Surrogate-model predictions for real and hypothetical materials (not calculations).

With ML-r²SCAN, we obtain for orthorhombic NiIn₈O₈ (#31) (T = 300 K) a phonon frequency below which 90% of the heat is carried of 111 cm-1. With ML-r²SCAN, we obtain for tetragonal PdPtHfBa₂ (#129) a V/N of 31.3 Å3/atom. Calculations on tetragonal CuCdY₃CS₃ (#107) with ML-r²SCAN yield a Fermi velocity v_F (rms) of 5.45 ×10⁵ m/s. With ML-r²SCAN+D4, we obtain for LuGaSe3 (P21/c) a Young's modulus of 55 GPa. With ML-HSE, we obtain for tetragonal CaFr₂Cl₄ (#139) a predicted E_g^dir of 6.31 eV. With ML-r²SCAN, we obtain for tetragonal ZrCa₄Y₅ (#123) a D(E_F) of 0.91 per eV per atom. With ML-r²SCAN, we obtain for hexagonal Ni₃LaSi₂ (#191) a universal elastic anisotropy (A_U) of 0.48. Calculations on orthorhombic Mo₅Sr₅O₁₇ (#58) with ML-r²SCAN yield a B of 147 GPa. With ML-r²SCAN+rVV10, we obtain for monoclinic Bi₄AgRbSe₇ (#6) a Pugh's ductility index (B/G) of 2.23. With ML-r²SCAN with spin–orbit coupling, we obtain for Mg6CaZnO8 (P-1) a k-linear conduction-band spin-splitting coefficient of 0.0000 eV Å. With ML-r²SCAN, we obtain for tetragonal LuSb₂O₄Cl (#123) an elastic constant C66 of 99.5 GPa. Calculations on trigonal YBaIO₆ (#163) with ML-r²SCAN shifted to the HSE06 gap yield an optical birefringence (λ → ∞) of 0.049.